Estimates from a network trained on simulations for real and hypothetical materials (not first-principles results)

Task: estimate the ML-r2SCAN+rVV10 result for RbGaThBr₆ in P3̄1c.
Answer: splitting between the lowest and second-lowest conduction bands 0.00 eV

Task: estimate the ML-HSE06+SOC result for Al0.1875Ga0.8125As/AlAs0.25P0.75 on GaAs0.375P0.625(001).
Answer: predicted Eg(Al₀.₁₈₇₅Ga₀.₈₁₂₅As) 1.64 eV

Q: What does ML-DFT (r2SCAN) give for Li₃NiIn₂ in P4/mmm?
A: The K/G is 1.79.

Q: What does ML-hybrid DFT (HSE06) give for BaY₂SnC in P4/mmm?
A: The predicted energy gap including spin-orbit interaction is 0.00 eV.

Q: What does ML-DFT (r2SCAN) give for Sr₅As₄S in I4/mmm?
A: The imaginary part of the interband dielectric function at 0.75 eV is 1.58.

Task: estimate the ML-DFT (r2SCAN) result for Sc₃PdGa₅ in P6̄2m.
Answer: Fermi-surface rms average of vF 4.48 ×10⁵ m/s

Task: estimate the ML-DFT (r2SCAN) result for Sc₃Rh₈Sn in P3m1.
Answer: maximum plasma energy ħω_p 3.18 eV

Q: What does ML-DFT (r2SCAN) give for MnBe2 in P63/mmc?
A: The reflectance (λ = 550 nm) is 53.2 %.